Machine-learning estimates for materials that may not exist (not first-principles results).

We ran ML-DFT (r2SCAN) on CuNbSbO6 (space group P-1) and found that its polaron-renormalized electron effective mass is 4.6 m_e.